Machine-learning estimates, not calculations

Crystal  System  Method  Remark  +3/+2 ionization level above the VBM [eV]
α-Al2O3  B substituting for Al paired with C substituting for Al at nearest-neighbour distance  ML-HSE06  shallow levels aren't counted  0.28